{"formula": "LaAg6Si2", "sg": "P4/mmm", "xc": "ML-r2SCAN", "plasma frequency along the direction where it is highest [eV]": 5.2}